Surrogate-model predictions

surrogate HSE06 predicts that the 1NN complex of one Nb atom in place of a host Hf atom with a single Nb atom replacing Hf in baddeleyite-type HfO2 has a fixed-charge binding energy (q = -2) of -0.09 eV.